Calculated results with some random noise added

sapphire (Al<sub>2</sub>O<sub>3</sub>), complex of C replacing O and interstitial H by approximate HSE06 (remark: C_O–H_i(+5) may not be converged; the host may rearrange around C_O–H_i(+5)) -> (3+/5+) charge transition level above the VBM 1.72 eV
ordered Hf<sub>0.5</sub>Zr<sub>0.5</sub>O<sub>2</sub> (Pc, No. 7), complex of Sc replacing Hf and Ti replacing Hf, ordered alloy phase by approximate HSE06 (remark: the host may rearrange around Sc_Hf–Ti_Hf(+1); the host may rearrange around Sc_Hf–Ti_Hf(+2)) -> (+/2+) charge transition level above the VBM 0.35 eV
zinc-blende AlAs (F-43m), As vacancy by approximate HSE06 -> (+/3+) charge transition level above the VBM 0.47 eV
wurtzite GaN (P63mc), Ge on Ga's site next to Mn on Ga's site by approximate HSE06 -> (+/2+) charge transition level above the VBM 0.6 eV
diamond cubic Si (Fd-3m), Ag on Si's site next to interstitial H by approximate HSE06 -> (0/+) charge transition level above the VBM -0.02 eV
CaF<sub>2</sub> (Fm-3m, No. 225), O replacing F by approximate HSE06 (remark: the host may rearrange around O_F(+2); the host may rearrange around O_F(+1)) -> (+/2+) charge transition level above the VBM 1.09 eV
m-HfO<sub>2</sub>, complex of Ti replacing Hf and interstitial H by approximate HSE06 -> (0/+) charge transition level above the VBM 3.04 eV
zincblende GaAs (F-43m, No. 216), complex of a Ga-on-As antisite and a Ga-on-As antisite by approximate HSE06 -> (0/+) charge transition level above the VBM 0.35 eV
zinc-blende InP (F-43m), Se on P's site next to a vacancy of In by approximate HSE06 (remark: Se_P–v_In(+1) can rearrange into a lower defect; Se_P–v_In can rearrange into a lower defect) -> (0/+) charge transition level above the VBM 0.06 eV
monoclinic Ga<sub>2</sub>O<sub>3</sub>, complex of Ca replacing Ga and In replacing Ga by approximate HSE06 -> (-/0) charge transition level above the VBM 1.22 eV
tetragonal SnO, complex of Ga replacing Sn and Y replacing Sn by approximate HSE06 -> (0/2+) charge transition level above the VBM 0.24 eV
cuprite Cu<sub>2</sub>O, complex of Cl replacing O and Mg replacing Cu by approximate HSE06 (remark: Cl_O–Mg_Cu can rearrange into a lower defect) -> (+/2+) charge transition level above the VBM 0.51 eV
low quartz (SiO<sub>2</sub>), complex of S replacing O and interstitial K by approximate HSE06 (remark: S_O–K_i(+2) is lower with its parts further apart; S_O–K_i(+1) is lower with its parts further apart) -> (+/2+) charge transition level above the VBM 0.63 eV
bixbyite In<sub>2</sub>O<sub>3</sub> (Ia-3, No. 206), complex of Zn replacing In and interstitial F by approximate HSE06 (remark: Zn_In–F_i(+1) can rearrange into a lower defect; Zn_In–F_i(0) can rearrange into a lower defect; the host may rearrange around Zn_In–F_i(0); Zn_In–F_i can rearrange into a lower defect) -> (0/+) charge transition level above the VBM 0.89 eV
sinoite (Si<sub>2</sub>N<sub>2</sub>O), complex of C replacing N and C replacing N by approximate HSE06 -> (0/2+) charge transition level above the VBM 0.45 eV
hexagonal La2O3 (P-3m1), C on O's site by approximate HSE06 -> (2-/-) charge transition level above the VBM 3.26 eV
zircon-type HfSiO<sub>4</sub>, B replacing Si by approximate HSE06 -> (-/0) charge transition level above the VBM 1.32 eV
BN (F-43m, No. 216), complex of C replacing B and O replacing N by approximate HSE06 (remark: C_B–O_N(-3) has rearranged away from the named sites; some electrons of C_B–O_N(-3) may be the host's own) -> (3-/-) charge transition level above the VBM 5.43 eV
InGaZnO<sub>4</sub> (P2/m, No. 10), Li replacing Zn, ordered alloy phase by approximate HSE06 -> (-/0) charge transition level above the VBM 1.15 eV
rutile GeO2 (P42/mnm), Al on Ge's site next to N on O's site by approximate HSE06 (remark: Al_Ge–N_O(+4) may not be converged; Al_Ge–N_O(+3) has rearranged away from the named sites) -> (3+/4+) charge transition level above the VBM 0.8 eV
MgO (Fm-3m), O vacancy by approximate HSE06 -> (+/2+) charge transition level above the VBM 3.03 eV
wurtzite ZnO, complex of Cu replacing Zn and In replacing Zn by approximate HSE06 -> (0/+) charge transition level above the VBM 2.12 eV
wurtzite AlN (P63mc), S on N's site next to Ti on Al's site by approximate HSE06 (remark: at or just beyond a band edge in HSE06) -> (-/0) charge transition level above the VBM 5.83 eV
3C-SiC (F-43m, No. 216), complex of P replacing Si and a C vacancy by approximate HSE06 -> (+/2+) charge transition level above the VBM 0.63 eV
2H-WS<sub>2</sub> (P6<sub>3</sub>/mmc, No. 194), complex of Ta replacing W and a W vacancy by approximate HSE06 -> (2-/-) charge transition level above the VBM 0.62 eV
diamond-cubic Ge (Fd-3m), Ge vacancy by approximate HSE06 -> (-/0) charge transition level above the VBM 0.13 eV
tetragonal rutile SnO<sub>2</sub>, complex of Ga replacing Sn and Sb replacing Sn by approximate HSE06 -> (+/2+) charge transition level above the VBM -0.28 eV
rhombohedral LaAlO3 (R-3c), Sr on La's site next to interstitial H by approximate HSE06 -> (0/+) charge transition level above the VBM 0.14 eV
β-Si3N4 (P63/m), Al on Si's site next to Ti on Si's site by approximate HSE06 -> (2-/-) charge transition level above the VBM 4.42 eV
2H-MoS<sub>2</sub>, S vacancy by approximate HSE06 -> (2-/-) charge transition level above the VBM 1.6 eV
rutile TiO<sub>2</sub>, oxygen–titanium divacancy by approximate HSE06 (remark: sensitive to the host's soft mode; the host may rearrange around v_O–v_Ti(+1)) -> (2-/+) charge transition level above the VBM 1 eV
CuAu-I ordered InGaAs2 (P-4m2), Si on In's site next to a vacancy of As, an ordered alloy by approximate HSE06 (remark: the host may rearrange around Si_In–v_As(0)) -> (0/2+) charge transition level above the VBM 0 eV